A fitted model's guesses for known or invented materials:

1. Pd(111) on Mo-terminated Mo3Si(001): ML-r2SCAN+rVV10 (remark: this method failed a lab check) effective work of adhesion min(W_sep, 2γ_metal) 3.7 J/m²
2. La5Cu3 in P4/mmm, No. 123: ML-DFT-r2SCAN interband part of Im ε(ω) at a photon energy of 3 eV 8
3. Au(111) on Al-terminated AlB2(0001): ML-r2SCAN+rVV10 interfacial distance 2.1 angstrom
4. Na2SeO3 (sodium selenite) in P21/c, No. 14: ML-DFT-r2SCAN conduction-band Fröhlich electron–phonon coupling constant 5